# Surrogate-model predictions (not simulated directly)

| compound | space group | theory | result |
|---|---|---|---|
| Ca2La3Ge4 | Pnma | ML-r²SCAN | net magnetic moment μ 0.047 Bohr magnetons per atom |
| tetragonal Sc12Ge2BiTe9 | P-42m | ML-r²SCAN | interband contribution to ε2 at 1.5 eV 8.5 |